ML estimates for possibly hypothetical materials (not calculations).

ML-r²SCAN run on amorphous Sc42Si52B6 (remark: a learned potential made the glass) finished: density = 3.42 g/cm³
ML-r²SCAN+rVV10 run on Tl(0001) on YAlO3(100) (orthorhombic perovskite structure) (remark: this method failed a lab check) finished: work of separation = 0.61 J/m²